Properties predicted by machine learning (not calculations)

* Pnma gadolinium aluminate (110) grown on R-3m MgB<sub>9</sub>N(10-11): ML-r²SCAN+rVV10 with HSE06 band edges (remark: 4f levels left out) valence band offset (GdAlO<sub>3</sub> relative to MgB<sub>9</sub>N) -2.9 eV
* amorphous Ge<sub>0.26</sub>Sb<sub>0.24</sub>Se<sub>0.29</sub>S<sub>0.21</sub>: ML-r²SCAN+rVV10 (remark: a learned potential made the glass) Young's modulus 25 GPa
* La6Fe2In (space group Immm), (100) surface: ML-r²SCAN H adsorption energy (r2SCAN) -1.0 eV
* Fm-3m strontium chloride (111) grown on P6<sub>3</sub>mc beryllium oxide (10-10): ML-r²SCAN+rVV10 with HSE06 band edges valence band offset (SrCl<sub>2</sub> relative to BeO) 0.4 eV
* titanium nitride/4H-SiC(000-1): ML-r²SCAN with HSE06 band edges (remark: this method failed a lab check) electron injection barrier 0.9 eV
* Pm-3m niobium monoxide (100)/Fm-3m germanium telluride (100) stack, coincidence cell 2: ML-r²SCAN+rVV10 with HSE06 band edges (remark: this method failed a lab check) electron injection barrier 0.3 eV
* CdZnGa4O8 (space group F-43m), (110) surface: ML-r²SCAN surface energy σ 1.4 J m-2
* Al<sub>2</sub>Sr<sub>6</sub>Cu<sub>5</sub>Co<sub>3</sub>O<sub>24</sub> (space group P2): ML-HSE estimated band gap 0.0 eV